Surrogate-model predictions

compound & theory & work of separation [J/m²] \\
\hline
P-4m2 CdZnTe2(100) [zincblende (110)] on P-43m Cu3NbS4(110) & estimated r²SCAN+rVV10 & 0.56 \\